Estimates, from a fitted model

Columns: ML-estimated melting temperature [K]; ML-estimated thermal conductivity [W/(m K)]; ML-estimated formation enthalpy [eV per atom]; ML-estimated modulus of compression [GPa]
Co-Ir compound Co3Ir7 2000 69 0.02 303
Nb-W compound NbW7 3200 120 -0.05 291
lithium titanium oxide (Li8TiO6) 1400 4.0 -2.4 88
Cl4HgRb2 640 0.62 -1.6 13.5
HoS0.9108Se0.0792O0.006 2500 22 -2.3 100
Cd2As8Se3Br2 810 0.78 -0.30 29.2
Ba(NbF6)F 890 1.5 -3.6 41.0
CaAlCl5 610 1.3 -2.2 17.0
RbLuF4 (space group I41/a) 1200 2.2 -3.9 45.9
Y0.95La0.05S1.007O0.015 2300 26 -2.3 97
I2O (space group P-3m1) 510 1.5 -0.14 17.4
SiPdGe (space group P6_3/mmc, #194) 980 23 -0.33 117
magnesium iridium oxide (MgIr2O5) 1700 14 -1.4 210
RbOH0.9Li0.1 680 1.0 -1.5 21.3
magnesium strontium nitride (MgSr2N2) 1500 2.8 -0.76 70
I2O7 460 5.6 -0.14 28.2
Nb-Au compound Nb6Au 1900 19 -0.07 194
Gd-Ga compound GdGa3 (space group Pm-3m, #221) 1400 32 -0.58 71
C14 Laves phase YRe2 2700 14 -0.20 208
LuMn5 1500 5.8 -0.12 98
AsI5 380 0.64 -0.06 9.0
Al-Fe compound AlFe2 1600 30 -0.21 140
calcium magnesium sulfide (CaMgS2) 2100 6.5 -2.1 66
gallium phosphide (Ga2P) 890 8 -0.30 61
Al2SnO5 2100 7.7 -2.9 180
Er3Ti3Hg4 1400 13 -0.37 84
Cd3AsBr3 900 0.8 -0.75 27.6
InAuBr4 520 0.61 -0.70 13.0
Rb2Sn(BiS3)2 (space group P-3, #147) 980 0.63 -0.74 27.2
sodium chromium sulfide (Na2CrS4) (space group P6_3/mmc, #194) 800 1.5 -0.9 21.7
TaSn11 650 15 -0.07 56
Nb-Pd compound Nb8Pd 2000 28 -0.10 191